Approximate values: calculated results with some random noise added.

If approximate PBE0 is used for C on Al's site next to Y on Al's site in alpha-Al2O3 (R-3c), the resulting transition level ε(2+/1+) measured from the VBM is about 0.83 eV.
This section concerns a pair made of a substitutional S impurity at the O site and a substitutional S impurity at the O site in monoclinic hafnia (remark: a level of S_O–S_O may be missing), whose transition level ε(2+/0) measured from the VBM in approximate r2SCAN meta-GGA is 1.63 eV.
If you need the free energy of solute segregation to grain boundaries for Re in Al at 550 K, approximate r2SCAN meta-GGA gives -0.31 eV.
This section concerns a pair made of substitutional Al and substitutional P in carbon (Fd-3m), whose relative energy of the most stable configuration found at 3.56 Å separation (q = 0, closest pair set to zero) in approximate r2SCAN meta-GGA is about -1.20 eV.
For a system consisting of a pair made of a substitutional P impurity at the Ge site and a substitutional P impurity at the Ge site in zinc-blende SiGe (ordered mixed crystal) (remark: P_Ge–P_Ge can rearrange into a lower defect), the approximate HSE06 hybrid DFT Eb ((P_{Ge}-P_{Ge})^•• formed from P_{Ge}^• + P_{Ge}^•, positive means attraction) is about -0.10 eV.
The short answer is that the approximate HSE06 hybrid DFT E_mig for 3D diffusion for interstitial Br (Br_{i}) diffusion in ordered zinc-blende SiGe (F-43m, q=+1) (remark: At the highest saddle the closed shell isn't the lowest electronic state) is 2.05 eV.
If approximate HSE06 hybrid DFT is used for a pair made of a substitutional C impurity at the Al site and a substitutional Mg impurity at the Al site in corundum (aluminum oxide) (remark: C_Al–Mg_Al(-4) has rearranged away from the named sites; the host may rearrange around C_Al–Mg_Al(-4); C_Al–Mg_Al(-4) may not be converged), the resulting metastable transition level ε(3−/4−) measured down from the CBM is 2.2 eV.
The E_seg (relative to bulk Si0.5Ge0.5) for N substituting for Ge or Si at the Si0.5Ge0.5/Si(110) heterointerface (1.19 x 10^14 cm^-2) (remark: another sort of site lies lower; the alloy is an ordered stand-in), according to approximate HSE06 hybrid DFT, is 0.00 eV.
Next is N migration by the vacancy mechanism in GaP (F-43m, zinc-blende, on P's site, paired with a vacancy of P, charge -1), where approximate HSE06 hybrid DFT puts the highest saddle-point energy for solute jumps at about 2.7 eV.
We consider a pair made of a substitutional Al impurity at the In site and a substitutional N impurity at the O site in cubic indium(III) oxide, for which the approximate PBE0 Eb ((Al_{In}-N_{O})^•• formed from Al_{In}^× + N_{O}^••, positive means attraction) is about 1.09 eV.
